Estimates for ideal, clean interfaces

According to ML-r²SCAN+rVV10, cubic praseodymium dihydride (111) on a hexagonal CaIn2P2(0001) substrate (remark: this method failed a lab check: work of separation) has a work of separation of 1.9 J/m².
According to ML-r²SCAN+rVV10, tetragonal niobium arsenide (001) on a cubic zinc telluride (110) substrate (remark: this method failed a lab check: work of separation) has a work of separation of 2.09 J/m².
According to ML-r²SCAN+rVV10, hexagonal Mo2GaC(0001) on a cubic niobium carbide (100) substrate has a work of separation of 3.94 J/m².
At the ML-r²SCAN+rVV10 level, face-centered cubic lead(100) on a tetragonal calcium hydride chloride (001) substrate (remark: this method failed a lab check: work of separation) shows a work of separation of 0.22 J/m².
According to ML-r²SCAN+rVV10, monoclinic niobium triselenide (10-1) on a tetragonal iron platinum (101) substrate has a work of separation of 1.05 J/m².
According to ML-r²SCAN+rVV10, H-phase Ti2AlN(0001) on a rhombohedral lanthanum aluminate (10-14) substrate (remark: this method failed a lab check: work of separation) has a work of separation of 2.25 J/m².
According to ML-r²SCAN+rVV10, tetragonal Y2BiO2(101) on an orthorhombic CaAg(010) substrate has a work of separation of 1.24 J/m².
According to ML-r²SCAN+rVV10, cubic rubidium bromide (100) on a monoclinic zinc metasilicate (110) substrate has a work of separation of 0.48 J/m².